Predictions of a model fitted to DFT.

[ML-r2SCAN+rVV10] Im-3m W(110) on P4/nmm BiOF(001) (remark: this method failed a lab check): work of separation = 1.01 J m-2
[ML-r2SCAN+rVV10] Cd (0001)/Sn-ended 211 MAX-structured Zr2SnC (0001) interface (remark: this method failed a lab check): work of separation = 1.36 J m-2
[ML-r2SCAN+U] monoclinic V2MgO4 (No. 15): predicted E_gap = 1.16 eV
[ML-HSE06 + spin-orbit coupling] junction between Hg0.3125Zn0.6875S0.625Se0.375 and In0.625Al0.125Ga0.25As0.5P0.5 (substrate: GaAs(001)) (remark: this method failed a lab check): valence-band edge of Hg0.3125Zn0.6875S0.625Se0.375 above that of In0.625Al0.125Ga0.25As0.5P0.5 = -0.73 eV
[ML-r2SCAN] tetragonal InCuFeSiS4 (No. 82), temperature: 300: direction-averaged phonon thermal conductivity of the isotopically pure crystal at 300 K from the Boltzmann transport equation with r2SCAN = 4.1 W/m-K
[ML-HSE06] monoclinic Ti2ZnCdLa2Se9 (No. 14) (remark: without LO-TO splitting): highest optical phonon frequency at Γ = 314 cm^-1
[ML-PBEsol] Cs7Zn4 (C2/m), (110) surface: vacuum work function = 1.90 eV
[ML-r2SCAN+rVV10 with HSE06 band edges] cubic YPt3 (100) contact to cubic SrSe (100) (remark: this method failed a lab check): Φ_Bn = 1.10 eV
[ML-r2SCAN+U] rhombohedral NiMgLa2O6 (No. 148): ε_inf = 6.04
[ML-r2SCAN+rVV10 with HSE06 band edges] monoclinic As2Se3 (010) with a cubic ScPdSb (100) overlayer: valence-band edge of ScPdSb above that of As2Se3 = 1.36 eV
[ML-r2SCAN] amorphous Co0.46Ni0.24Bi0.15Si0.15 (remark: a learned potential made the glass): density ρ = 9.18 g/cm³
[ML-HSE06 + spin-orbit coupling] junction between Si0.0625Ge0.875Sn0.0625 and Ge (substrate: Si0.25Ge0.75(001)) (remark: this method failed a lab check): conduction-band edge of Ge above that of Si0.0625Ge0.875Sn0.0625 = 0.02 eV